Properties predicted by machine learning (not first-principles results):

[ML-r2SCAN+rVV10] nickel boride (Ni7B3) [P6_3mc]: shear modulus = 83 GPa
[ML-r2SCAN+rVV10] SrPbSeS [P2/c]: shear modulus = 28.1 GPa
[ML-DFT-r2SCAN] La-Cd-Ag-Au compound La8CdAg6Au [Cm]: shear modulus = 14.6 GPa
[ML-DFT-r2SCAN] magnesium zirconium antimonide (MgZr5Sb3) [P6_3/mcm]: shear modulus = 62 GPa
[ML-r2SCAN+rVV10] Cd(H2PO3)2·H2O [P-1]: shear modulus = 15.4 GPa
[ML-DFT-r2SCAN] LiBaSb [P63/mmc]: shear modulus = 24.8 GPa
[ML-DFT-r2SCAN] Ho3Cu6Fe5 [Immm]: shear modulus = 47.4 GPa
[ML-r2SCAN+U] calcium manganese molybdenum fluoride (Ca2MnMo2F15) [R3]: shear modulus = 10.5 GPa